CaFe2O4-type BaLa2O4; ML-r²SCAN; hole effective mass mh* 3.9 m_e
cobaltous arsenate in No. 82; ML-r2SCAN+U; hole effective mass mh* 9.1 m_e
BeNpCl6 (beryllium neptunium chloride) in No. 162; ML-r2SCAN+rVV10; hole effective mass mh* 15.5 m_e
La1 Li1 O8 S2 in No. 2; ML-r²SCAN; hole effective mass mh* 6.6 m_e
Ag1 Au1 Ba2 S3 Sc2 Se3 in No. 1; ML-r²SCAN; hole effective mass mh* 0.80 m_e
niobium oxide phosphate in No. 15; ML-r2SCAN+U; hole effective mass mh* 3.12 m_e
Ca8Y4O17 (calcium yttrium oxide) in No. 107; ML-r²SCAN; hole effective mass mh* 2.66 m_e
F6 Ge1 In2 in No. 164; ML-r²SCAN; hole effective mass mh* 2.82 m_e